Machine-learning estimates, not calculations

Compound	Functional	Remark	Work of separation [J/m²]
P63/mmc MoSe2(0001) on Fm-3m AgBr(110)	surrogate r2SCAN+rVV10	-	0.4
Fm-3m Pt(100) on Pnnm CaCl2(100)	surrogate r2SCAN+rVV10	this method failed a lab check: work of separation	0.79
I4/mmm La2O2Te(102) on I4/mmm Sm2O2Te(102)	surrogate r2SCAN+rVV10	-	1.46
Ru7B3(10-10) deposited on rhombohedral GeTe(11-20)	surrogate r2SCAN+rVV10	this method failed a lab check: work of separation	2.38
I4/mmm Pt2Si(100) on Pa-3 CuS2(110)	surrogate r2SCAN+rVV10	-	1.51
ScNi2(100) deposited on SiTe2(0001)	surrogate r2SCAN+rVV10	-	2.64
NbB2(0001) deposited on BaCl2(001)	surrogate r2SCAN+rVV10	this method failed a lab check: work of separation	0.7
P4/mmm TiAl(001) on P4/nmm LaCuOS(102)	surrogate r2SCAN+rVV10	this method failed a lab check: work of separation	2.45
Ta2Si(101) deposited on Cu3Ge(001)	surrogate r2SCAN+rVV10	-	3.54
Ru2Si(010) deposited on TaRuSb(110)	surrogate r2SCAN+rVV10	this method failed a lab check: work of separation	4.22
bcc W(110) deposited on MnPd(110)	surrogate r2SCAN+rVV10	-	4.19
TaSb2(10-1) deposited on Ta5Si3(110)	surrogate r2SCAN+rVV10	-	2.67
Pm-3m Pd3Sn(111) on I4/mmm Pa(110)	surrogate r2SCAN+rVV10	-	3.65
Pd4S(100) deposited on Ru(10-10)	surrogate r2SCAN+rVV10	-	4.1
tetragonal MoO2(100) deposited on Bi2OS2(001)	surrogate r2SCAN+rVV10	this method failed a lab check: work of separation	0.39
Ag2ZnSiS4(010) deposited on YCuS2(100)	surrogate r2SCAN+rVV10	-	0.78
I4/mmm NbGa3(112) on P63mc ZnO(11-20)	surrogate r2SCAN+rVV10	this method failed a lab check: work of separation	1.94
P63/mmc Ti2GaN(10-10) on P63/mmc Ti3Al(10-10)	surrogate r2SCAN+rVV10	-	2.93
I4/mcm CoSn2(101) on P63/mmc MoS2(0001)	surrogate r2SCAN+rVV10	this method failed a lab check: work of separation	0.35
NbSe3(10-1) deposited on HfMo2(110)	surrogate r2SCAN+rVV10	-	2.46
Al(111) bonded to C-terminated Ti3AlC(001)	surrogate r2SCAN+rVV10	this method has passed no lab check, and failed one on pairs that react	2.69
Hf3Ge2(110) deposited on La2SiO5(10-1)	surrogate r2SCAN+rVV10	this method failed a lab check: work of separation	1.68
Pm-3m FeCo(110) on P-3m1 MgBr2(0001)	surrogate r2SCAN+rVV10	this method failed a lab check: work of separation	0.28
V(110) on CaF2(110) (fluorite structure)	surrogate r2SCAN+rVV10	this method failed a lab check: a work of adhesion's change between two substrates	0.7